monoclinic potassium rubidium silver phosphide K3RbAg2P2 (space group Pm, No. 6) was studied in ML-r2SCAN+rVV10 shifted to the HSE06 gap, where its refractive index in the long-wavelength limit equals 2.51.

Within ML-r2SCAN shifted to the HSE06 gap, cubic rubidium calcium uranium oxide Rb4CaU3O12 (space group Im-3m, No. 229) is found to have a refractive index in the long-wavelength limit of 1.99.

LaWO4F (space group C2/m) was studied in ML-r2SCAN shifted to the HSE06 gap, where its refractive index in the long-wavelength limit equals 1.74.

tetragonal BeAgTeF (space group P4/nmm, No. 129) was studied in ML-r2SCAN shifted to the HSE06 gap, where its refractive index in the long-wavelength limit equals 2.57.

orthorhombic Al3GaP4Se4S12 (space group Pna2_1, No. 33) was studied in ML-r2SCAN shifted to the HSE06 gap+SOC, where its refractive index in the long-wavelength limit equals 2.22.

orthorhombic Be2SiS4 (space group Pnma, No. 62) was studied in ML-r2SCAN shifted to the HSE06 gap, where its refractive index in the long-wavelength limit equals 2.26.

triclinic CdGa2O3S (space group P1, No. 1) was studied in ML-r2SCAN+rVV10 shifted to the HSE06 gap, where its refractive index in the long-wavelength limit equals 1.99.

triclinic C10H5ClF2N2OTe (space group P-1, No. 2) was studied in ML-r2SCAN+rVV10 shifted to the HSE06 gap, where its refractive index in the long-wavelength limit equals 2.05.

Within ML-r2SCAN+rVV10 shifted to the HSE06 gap, rhombohedral Cs6GeI8 (space group R-3, No. 148) is found to have a refractive index in the long-wavelength limit of 1.89.

Within ML-r2SCAN shifted to the HSE06 gap, Na5ICl2F2 (space group C2) is found to have a refractive index in the long-wavelength limit of 1.597.

Within ML-r2SCAN shifted to the HSE06 gap+SOC, Lu2MgS4 (space group C2/m) is found to have a refractive index in the long-wavelength limit of 2.36.

Within ML-r2SCAN+U shifted to the HSE06 gap, monoclinic yttrium aluminum chromium oxide Y2AlCrO6 (space group P2_1/c, No. 14) is found to have a refractive index in the long-wavelength limit of 1.99.

monoclinic nickel titanium oxide Ni2Ti3O8 (space group C2/m, No. 12) was studied in ML-r2SCAN shifted to the HSE06 gap, where its refractive index in the long-wavelength limit equals 2.26.

orthorhombic zinc chromium vanadium sulfide ZnCr2V2S8 (space group Imm2, No. 44) was studied in ML-r2SCAN shifted to the HSE06 gap, where its refractive index in the long-wavelength limit equals 3.30.

monoclinic RbGeBrF2 (space group P2_1/m, No. 11) was studied in ML-r2SCAN+rVV10 shifted to the HSE06 gap, where its refractive index in the long-wavelength limit equals 1.76.

Within ML-r2SCAN shifted to the HSE06 gap, VScW2O8 (space group C2/c) is found to have a refractive index in the long-wavelength limit of 2.59.

Within ML-r2SCAN+rVV10 shifted to the HSE06 gap, Ge9H10Br2Cl3O11 (space group P1) is found to have a refractive index in the long-wavelength limit of 1.79.

Within ML-r2SCAN shifted to the HSE06 gap+SOC, orthorhombic Ac2SiAtBr (space group Fdd2, No. 43) is found to have a refractive index in the long-wavelength limit of 3.13.

cubic AgBi2Sb3O11 (space group Pn-3, No. 201) was studied in ML-r2SCAN shifted to the HSE06 gap, where its refractive index in the long-wavelength limit equals 2.10.

cubic K5Ac3AsO4F11 (space group P2_13, No. 198) was studied in ML-r2SCAN shifted to the HSE06 gap+SOC, where its refractive index in the long-wavelength limit equals 1.525.

Ba3CdIrO6 (space group R-3c) was studied in ML-r2SCAN shifted to the HSE06 gap, where its refractive index in the long-wavelength limit equals 2.34.

Within ML-r2SCAN+rVV10 shifted to the HSE06 gap, triclinic C11H14OSe (space group P-1, No. 2) is found to have a refractive index in the long-wavelength limit of 1.79.

orthorhombic BaH2SeO2F4 (space group Pmn2_1, No. 31) was studied in ML-r2SCAN shifted to the HSE06 gap, where its refractive index in the long-wavelength limit equals 1.62.

triclinic ZnAtF (space group P-1, No. 2) was studied in ML-r2SCAN+rVV10 shifted to the HSE06 gap, where its refractive index in the long-wavelength limit equals 2.09.

tetragonal magnesium actinium chromium oxide MgAcCrO4 (space group I4mm, No. 107) was studied in ML-r2SCAN+U shifted to the HSE06 gap, where its refractive index in the long-wavelength limit equals 2.05.

Within ML-r2SCAN shifted to the HSE06 gap, monoclinic calcium indium vanadium oxide Ca2InVO6 (space group P2_1/c, No. 14) is found to have a refractive index in the long-wavelength limit of 2.28.

cubic (SF6)7(SeF6) (space group Im-3m, No. 229) was studied in ML-r2SCAN shifted to the HSE06 gap, where its refractive index in the long-wavelength limit equals 1.394.

rhombohedral zinc iron oxide Zn5Fe2O8 (space group R3m, No. 160) was studied in ML-r2SCAN+U shifted to the HSE06 gap, where its refractive index in the long-wavelength limit equals 2.03.

BaGeO2S (space group Cmcm) was studied in ML-r2SCAN+U shifted to the HSE06 gap, where its refractive index in the long-wavelength limit equals 1.89.

tetragonal InAs3O9 (space group P4_2/mmc, No. 131) was studied in ML-r2SCAN+U shifted to the HSE06 gap, where its refractive index in the long-wavelength limit equals 1.73.

monoclinic Rb2Na3Li3Zr5Ag2Se15 (space group C2/c, No. 15) was studied in ML-r2SCAN shifted to the HSE06 gap, where its refractive index in the long-wavelength limit equals 2.69.

monoclinic TlUO3F (space group P2_1/m, No. 11) was studied in ML-r2SCAN shifted to the HSE06 gap+SOC, where its refractive index in the long-wavelength limit equals 2.03.